crystal & space group & functional & highest LO frequency of the IR-active modes [cm-1] \\
\hline
Li2Y2AsPO8F2 & P4mm & ML-r2SCAN meta-GGA & 1119 \\
Sr$_{2}$PdO$_{4}$ & No. 55 & ML-r2SCAN meta-GGA & 582 \\
ZnAs$_{2}$Cl$_{2}$ & No. 87 & ML-r²SCAN and HSE06 & 335 \\
ScGa$_{2}$F$_{9}$ & No. 176 & ML-r2SCAN meta-GGA & 684 \\
SiHg$_{2}$GeP$_{4}$ & No. 146 & ML-r2SCAN meta-GGA & 471 \\
SrYAuSe$_{2}$S & No. 63 & ML-r²SCAN and r²SCAN+rVV10 & 275 \\
Ag$_{2}$CoScF$_{7}$ & No. 74 & ML-r²SCAN+U and HSE06 & 585 \\
Ca3Bi4As2Se12 & C2/m & ML-r²SCAN and PBEsol+U & 244 \\
Rb$_{2}$SiAs$_{3}$ & No. 2 & ML-r²SCAN and r²SCAN+rVV10 & 445 \\
CsLi$_{3}$InGa$_{3}$Te$_{8}$ & No. 65 & ML-r²SCAN+rVV10 and r²SCAN & 334 \\
TeOBr$_{4}$ & No. 79 & ML-r²SCAN and r²SCAN+rVV10 & 689 \\
LaMnO$_{4}$ & No. 14 & ML-r²SCAN+U and HSE06 & 905 \\